Neural-network predictions (not calculations).

Within ML-r2SCAN meta-GGA, Sr5Ag4In (P-4m2, No. 115) is found to have a modulus of rigidity (G) of 14.5 GPa.